Estimates for ideal, clean interfaces

Within surrogate r²SCAN+rVV10, Fm-3m GdSb(100) on F-43m GaAs(110) (remark: this method failed a lab check: work of separation) is found to have a work of separation of 0.9 J/m². rhombohedral ZnSnF6(01-12) with a body-centered tetragonal In(101) overlayer was studied in surrogate r²SCAN+rVV10 (remark: this method failed a lab check: work of separation), where its work of separation equals 0.43 J/m². Within surrogate r²SCAN+rVV10, hexagonal SrAgP(10-10) with a cubic ErSb(100) overlayer (remark: this method failed a lab check: work of separation) is found to have a work of separation of 0.98 J/m². Within surrogate r²SCAN+rVV10, rhombohedral RbLaO2(0001) with a cubic ZrRu(100) overlayer (remark: this method failed a lab check: work of separation) is found to have a work of separation of 0.52 J/m². B2 VTc(111) with an A15 Nb3Au(100) overlayer was studied in surrogate r²SCAN+rVV10, where its work of separation equals 5.03 J/m². Within surrogate r²SCAN+rVV10, Cmcm CaAg(010) on I4/mmm Y2BiO2(101) is found to have a work of separation of 1.4 J/m². Pnma PdSi(011) on P6/mmm YGa2(10-11) was studied in surrogate r²SCAN+rVV10, where its work of separation equals 2.11 J/m². Pnma TiB(001) on Fm-3m HfO2(111) was studied in surrogate r²SCAN+rVV10 (remark: this method failed a lab check: work of separation), where its work of separation equals 1.87 J/m². Within surrogate r²SCAN+rVV10, P63/mmc Pt2Si3(0001) on P-3m1 La2O3(0001) (remark: this method failed a lab check: work of separation) is found to have a work of separation of 1.99 J/m². orthorhombic PtSi(100) with a hexagonal PtSn(10-11) overlayer was studied in surrogate r²SCAN+rVV10, where its work of separation equals 2.59 J/m². tetragonal BaTiO3(110) with a hexagonal Cr2AlC(10-10) overlayer was studied in surrogate r²SCAN+rVV10 (remark: this method failed a lab check: work of separation), where its work of separation equals 1.2 J/m². cubic VH2(111) with a cubic YPt3(111) overlayer was studied in surrogate r²SCAN+rVV10, where its work of separation equals 2.91 J/m². Within surrogate r²SCAN+rVV10, WSi2(110) with a Zr(0001) overlayer (remark: this method has passed no lab check, and failed one on pairs that react) is found to have a work of separation of 4.17 J/m². Within surrogate r²SCAN+rVV10, C2/m Pt3Si(110) on Fm-3m ThN(111) is found to have a work of separation of 4.57 J/m². Pm-3m TiTc(111) on P63/mmc Mg(0001) was studied in surrogate r²SCAN+rVV10, where its work of separation equals 2.68 J/m². NiSi2(110) with a K(110) overlayer was studied in surrogate r²SCAN+rVV10 (remark: this method has passed no lab check, and failed one on pairs that react), where its work of separation equals 1.15 J/m².